Estimated by a model fitted to DFT

[ML-predicted r²SCAN+rVV10] interface between Be(0001) and B-terminated Mo2B(001) (CuAl2 type) (remark: this method has passed no lab check, and failed one on pairs that react): work of interfacial separation per unit area = 3.7 J/m2
[ML-predicted r²SCAN+rVV10] hexagonal Ta2AlC(0001)/cubic KCl(100) (remark: this method failed a lab check: work of separation): interface separation energy = 0.4 J/m2